Calculated results with some random noise added

| Compound | Case | Method | Remark | Result |
|---|---|---|---|---|
| m-hafnium oxide | C_O–Ca_Hf | approximate HSE | the host may rearrange around C_O–Ca_Hf(+1) | binding energy (positive if they attract) (C_O(+3) + Ca_Hf(-2) → C_O–Ca_Hf(+1)) 2.04 eV |
| 4H-silicon carbide | P_C–V_Si | approximate HSE | P_C–v_Si(-1) can rearrange into a lower defect; P_C–v_Si can rearrange into a lower defect; v_Si can rearrange into a lower defect | binding energy (positive if they attract) (P_C(+1) + v_Si(-2) → P_C–v_Si(-1)) 3.74 eV |